Q: What does ML-HSE06 + SOC give for Zn₀.₇₅Cd₀.₂₅O/Al₀.₇₅In₀.₂₅N (substrate: ZnO(0001)) (remark: this method failed a lab check)?
A: The valence band offset of the first layer with respect to the second layer is 0.36 eV.